Rough figures, taken from calculations and perturbed at random

fluorite-type CaF2, K_i diffusion, q = +1 by approximate r2SCAN meta-GGA -> 3D migration energy barrier Em 2.43 eV